ML-r2SCAN gives the (100) surface of CeV2Si2C in P4/mmm a work function Φ of 3.92 eV.

ML-r2SCAN gives a (011̄2) slab of rhombohedral NbMo₆S₈ in R3̄ a work function Φ of 5.11 eV.

ML-r2SCAN gives a (110) slab of cubic CrLa in P2₁3 a work function Φ of 2.76 eV.

ML-r2SCAN gives a (0001) slab of trigonal Nb₂Au₃Zn in P3̄m1 a work function Φ of 4.64 eV.